Machine-learning estimates, not calculations

{"compound": "alpha-Al2O3", "system": "nearest-neighbor pair of substitutional antimony on the aluminum sublattice and a carbon atom occupying an oxygen site", "method": "surrogate HSE06", "complex binding energy, C_O(-1) + Sb_Al(+2) → C_O–Sb_Al(+1) [eV]": 2.79}
{"compound": "anatase (TiO2)", "system": "complex of manganese replacing a titanium atom and interstitial fluorine", "method": "surrogate HSE06", "stabilization energy of the pair in Mn_Ti(-1) + F_i(-1) → Mn_Ti–F_i(-2) [eV]": 0.02}
{"compound": "HfO2", "space_group": "P21/c", "system": "N migration by the interstitial mechanism, monoclinic, charge +1", "method": "ML-estimated HSE06", "diffusion barrier [eV]": 2.49}
{"compound": "4H-SiC", "system": "Co_Si-F_C pair", "method": "ML-estimated HSE06", "binding energy (positive if they attract) (Co_Si(-1) + F_C(+1) → Co_Si–F_C(0)) [eV]": 2.65}
{"compound": "α-quartz SiO2", "space_group": "P3221", "system": "Sr-on-Si substitution in the first coordination shell of the V_Si defect", "method": "estimated HSE06", "remark": "shallow levels aren't counted", "-2/-3 level, VBM-referenced [eV]": 5.42}
{"compound": "wurtzite GaN", "system": "Hf_Ga-Na_Ga complex", "method": "surrogate HSE06", "binding energy (positive if they attract) (Hf_Ga(+1) + Na_Ga(0) → Hf_Ga–Na_Ga(+1)) [eV]": 0.33}
{"compound": "Hf0.5Zr0.5O2 in hafnia's polar orthorhombic form, with Hf and Zr in alternate (001) planes", "system": "1NN complex of substitutional W on the Hf site with an extra Cu atom between lattice sites", "method": "ML-estimated HSE06", "fixed-charge binding energy (q = +1) [eV]": 0.44}
{"compound": "Si", "space_group": "Fd-3m", "system": "Ba migration by the interstitial mechanism, diamond-cubic, charge +2", "method": "ML-predicted HSE06", "diffusion barrier [eV]": 1.4}
{"compound": "monoclinic ZrO2", "system": "single N atom replacing O as a nearest neighbour of a single Na interstitial", "method": "estimated HSE06", "pair binding energy (N_O(-1) + Na_i(+1) → N_O–Na_i(0)) [eV]": 0.34}